Machine-learning estimates, not calculations

InF3(11-20) on a MgBe2N2(0001) substrate by surrogate r2SCAN+rVV10 → work of separation 0.87 J/m²